amorphous Al95Hf5 oxynitride with 15% N | ML-r2SCAN with HSE06's shift (remark: a learned potential made the glass; this method failed a lab check) | estimated Tauc gap 5.04 eV
hexagonal AlZrV (space group P63/mmc, #194) | ML-r²SCAN | shear modulus 76 GPa
(111)-oriented cubic Ga7Zn12Y12Ir surface (space group Pm-3m, #221) | ML-r²SCAN | adsorption energy of H2O by r2SCAN -1.07 eV
Ga2MoO6 (space group C2/c) | ML-r²SCAN | electronic permittivity by r2SCAN 3.93
Sc(0001) on Al2O3(100) (β-gallia structure) | ML-r2SCAN+rVV10 with HSE06 band edges | electron barrier 1.52 eV
(101)-oriented tetragonal CoNi4B3 surface (space group I4/mcm, #140) | ML-GGA-PBEsol | work function 5.06 eV
tetragonal Ir2MnHf3 (space group P4/mmm, #123) | ML-HSE06 | estimated band gap 0.00 eV
amorphous Ta86Si14 oxide | ML-r2SCAN+rVV10 (remark: a learned potential made the glass) | density 6.73 g/cm³
sodium telluride (110)/cesium tellurium chloride (110) stack | ML-r2SCAN+rVV10 with HSE06 band edges | valence offset (film less substrate) 1.84 eV
molybdenum sesquisulfide/SiGe(100) Schottky contact | ML-r2SCAN with HSE06 band edges (remark: this method failed a lab check) | electron barrier 0.61 eV
Ag4In6Se11 (space group C2), (100) surface | ML-r2SCAN+rVV10 | surface energy 0.55 J/m²
hafnon (hafnium silicate), point defect Nb_Hf | ML-PBE0 (remark: further charges may be stable) | transition level above valence band (+1/0) 3.85 eV
orthorhombic RhCu6Mn2MgCa12 (space group Immm, #71) | ML-r²SCAN | plasma frequency 2.39 eV
monoclinic Sn2BaO3 (space group C2/c, #15), point defect In_Sn, under the most favorable growth conditions for the defect | ML-r2SCAN with HSE06 band edges (remark: further charges may be stable) | formation energy with Fermi level in mid gap 0.51 eV
Si-Al-La-O glass (cation ratio Si:Al:La = 62:22:16) | ML-r²SCAN (remark: a learned potential made the glass) | formation energy -3.10 eV/atom
GaAs/Al0.125Ga0.875P on InP(110) | ML-HSE06 with spin–orbit coupling (remark: this method failed a lab check) | hole barrier from the first layer into the second 0.31 eV
In0.6875Ga0.3125P/In0.0625Al0.5625Ga0.375As0.5Sb0.5 on InP(001) | ML-HSE06 with spin–orbit coupling (remark: this method failed a lab check) | hole barrier from the first layer into the second -0.49 eV
Ba3ScAs3 (space group Cmce) | ML-r2SCAN+rVV10 | mean electron effective mass 1.04 electron masses
β-Al0.75Ga1.25O3–β-Al1.5In0.5O3 heterointerface, (001) orientation, at the in-plane lattice constant of β-Ga2O3 | an ML model of a dielectric-dependent hybrid with spin–orbit coupling (remark: this method failed a lab check) | electron barrier from the first layer into the second 0.18 eV
Sr4YBi2AlO12 (space group R-3) | ML-HSE06 | estimated band gap 3.24 eV
iron germanide/β-Ga2O3(100) Schottky contact | ML-r²SCAN | interface energy 2.04 J/m²
monoclinic MnTi2ZrO8 (space group P21/c, #14) | ML-r²SCAN | hole mass 2.99 m_e
orthorhombic V3Eu5O7S6 (space group Cmcm, #63) | ML-r²SCAN | plasma frequency 0.60 eV
La4CaTi3O12 (space group P-1), neutral O vacancy, O-rich | ML-r²SCAN | formation energy 6.44 eV